These notes report only estimates from a machine-learned model of what the named methods would give, not calculations or measurements. Some random noise has been added.

Applied to Au(111) deposited over O at an areal density of 12.9 nm^-2 on Ti-ended Ti2SC(0001) (211 MAX structure) (remark: this method has passed no lab check, and failed one on pairs that react), estimated r2SCAN+rVV10 gives the relaxed work of separation (cost per unit area of detaching the film, with the impurity on the more favourable face) as 0.3 J/m².
For reference, the estimated HSE06 pairwise binding energy for Na at an interstitial site and interstitial Mo in adjacent positions in the silicon lattice (remark: all defects neutral) is 0.82 eV.
For the interface between Sn(100) and W-ended WC(0001) (tungsten carbide structure) containing a sheet density of 4.6e14 S atoms per cm² (remark: not checked against measurements), estimated r2SCAN gives the relaxed separation energy per unit area as 0.7 J/m2.
The value we adopt for the estimated HSE06 complex binding energy (sum of the two neutral formation energies minus that of the neutral pair) of interstitial Nb paired with the Zn-on-Si substitution at nearest-neighbour distance in SiGe is 2.02 eV.
The defect binding energy (pair and separate parts all uncharged, positive means bound) that estimated HSE06 assigns to monolayer MoTe2 containing one Li atom adsorbed on the sheet and an added Li atom on top of the layer as nearest neighbours is about 1.23 eV.
The predicted relaxed work of separation (impurity left on the energetically preferred surface) for Cd(0001) on YTaO4(-111) (M′-fergusonite structure) with 5.8 atoms/nm² of O trapped beneath the film (remark: this method failed a lab check: a work of adhesion's change between two substrates), using estimated r2SCAN+rVV10, is 1.0 J/m2.
At the estimated HSE06 level, the pair binding energy (energy of the isolated neutral defects minus that of the neutral pair) for the Li-on-N substitution and a single N vacancy in adjacent positions in the Si2N2O (Cmc21) lattice is 1.8 eV.
Estimated HSE06 predicts the neutral binding energy (referenced to the two isolated neutral defects, positive if pairing is favoured) for the 1NN complex of substitutional Be on the Ge site with Mo at an interstitial site in Ge to be 2.0 eV.
For the Pt(001)/Hf-ended orthorhombic perovskite-type SrHfO3(010) junction incorporating 12.0 atoms of Cl per square nanometre (remark: this method failed a lab check: a work of adhesion's change between two substrates), we find the estimated r2SCAN+rVV10 work of separation after relaxation to be about 1.11 J/m².
In the case of Ga on a host lattice site at the junction of Er3Si5 and Si(110) (remark: an idealized interface), the segregation energy (final minus initial energy as the dopant leaves the semiconductor interior for the best interface site) from estimated r2SCAN is -1.0 eV.
Based on estimated r2SCAN, the solute segregation energy (energy with the dopant at its preferred interface site less that with it in the semiconductor) for Se on a host lattice site at the interface between La and Si(110) (remark: an idealized interface) is estimated at -4.2 eV.
The estimated r2SCAN prediction for the best-site segregation energy of an interstitial Zr atom at the Si(001) face beneath a layer of Mo3Ge (remark: an idealized interface) is -3.5 eV.
Note on the Ce(111)/TiSi2(111) (C54 structure) interface after the addition of Zr at a dose of 2.2e14 cm^-2 (remark: not checked against measurements): work of adhesion (energy per area to part the interface into relaxed surfaces, leaving the impurity where the energy is lower) with estimated r2SCAN is about 2.3 J/m2.
Next is the B_i defect bound to the dopant-decorated vacancy ZnV in silicon, where estimated HSE06 puts the capture energy (drop in energy on adding one neutral interstitial to the neutral cluster) at 5.4 eV.
Estimated r2SCAN puts the dopant segregation energy (best interface site relative to the semiconductor interior, negative if the interface is preferred) for In at a site normally held by Si at an interface site in the YGe/Si(110) stack (remark: an idealized interface) at -1.2 eV.
The estimated r2SCAN number for the energy of segregation (dopant at the optimal interface site minus dopant in the semiconductor) of the Pd interstitial located at the Si(111)/CoSi (FeSi type) boundary (remark: an idealized interface) is about -1.2 eV.
